{"compound": "V6Cu5GeO22", "space_group": "Fddd", "method": "ML-r²SCAN+U", "formation energy [eV/atom]": -1.9}
{"compound": "SrNb2O3(AsO4)2", "space_group": "R-3c", "system": "(10-14) surface, from the bulk band edges", "method": "ML-HSE06", "ionization energy [eV]": 9.2}
{"compound": "Sc2MnSi3", "space_group": "P21/m", "method": "ML-r2SCAN", "bulk modulus [GPa]": 102}
{"compound": "NiRh3Ir4", "space_group": "C2/m", "method": "ML-r2SCAN", "predicted band gap [eV]": 0.0}
{"compound": "Cs2UNp2S6", "space_group": "C2/m", "method": "ML-r²SCAN+rVV10", "remark": "without LO-TO splitting", "highest zone-center phonon frequency [cm-1]": 285}
{"compound": "P6222 TaGe2(0001) on C2/c ZnSiO3(100)", "method": "ML-r²SCAN+rVV10 with HSE06 band edges", "remark": "this method failed a lab check", "electron barrier [eV]": 1.9}
{"compound": "SrPb3S4", "space_group": "Cmmm", "system": "(010) surface", "method": "ML-r2SCAN", "surface energy [J/m2]": 0.3}
{"compound": "a-B0.34Al0.31Ca0.2Si0.15O1.475", "method": "ML-r²SCAN+rVV10", "remark": "a learned potential made the glass", "Young's modulus [GPa]": 69}
{"compound": "Ga4Ag4Au", "space_group": "I-43m", "method": "ML-r2SCAN", "predicted band gap [eV]": 0.0}
{"compound": "film of Hf0.7Al0.3O1.85 on 3C-SiC", "method": "ML-r²SCAN with hybrid band edges", "remark": "a learned potential made the glass; this method failed a lab check", "electron barrier [eV]": 2.5}
{"compound": "SrMgGe8Te10", "space_group": "I4", "method": "ML-r²SCAN+rVV10", "hole mass [m_e]": 0.27}
{"compound": "AlP0.5625As0.4375–Al0.5625In0.4375As heterointerface on GaAs0.5P0.5(110)", "method": "ML-HSE06 + spin-orbit coupling", "remark": "this method failed a lab check", "hole barrier from the first layer into the second [eV]": -0.8}